ML-r2SCAN gives amorphous Ta$_{20.3}$Mg$_{6.8}$Si$_{2.9}$Ti$_{2.3}$O$_{67.8}$ (remark: a learned potential made the glass) an estimated gap with tail states of 3.51 eV.
ML-r2SCAN gives MgTl$_2$F$_4$ [I4/mmm, tetragonal] a mean lattice thermal conductivity with one isotope of each element at 300 K by the Boltzmann equation in r2SCAN of 1.49 W/(m K).
ML-r2SCAN predicts that the V$_{\mathrm{N}}^{0}$ defect in CuThGeN [P4/nmm, tetragonal] (N-rich regime) has a formation energy of 3.41 eV.
ML-r2SCAN gives Pd$_6$NiCo$_8$V$_2$Al [P2$_1$/c, monoclinic] an estimated band gap of 0.00 eV.